A fitted model's guesses for possibly hypothetical materials (not simulated directly)

When Y8PN3S3 [R-3m] is calculated with ML-r2SCAN, the ε1 at 633 nm is -0.3.